Machine-learning estimates, not calculations

Formula & Case & Theory & Remark & 0/-2 charge-state transition energy above the VBM [eV] \\
\hline
polar orthorhombic HfO2 & interstitial Na with the Na interstitial as its nearest neighbour & ML-HSE06 & shallow levels aren't counted & 5.73 \\